Estimates for ideal, clean interfaces

Within ML-estimated r2SCAN+rVV10, Fd-3m YPt2(111) on P63/mmc Cd(0001) is found to have a work of separation W_sep of 2.15 J/m².
the BaNbO3 (100)/Cs (100) interface was studied in ML-estimated r2SCAN+rVV10, where its work of separation W_sep equals 0.43 J/m².
Within ML-estimated r2SCAN+rVV10, the NbAu2 (10-10)/Pd (100) interface is found to have a work of separation W_sep of 5.37 J/m².
the TaO2 (100)/ZnP2 (001) interface was studied in ML-estimated r2SCAN+rVV10 (remark: this method failed a lab check: work of separation), where its work of separation W_sep equals 0.84 J/m².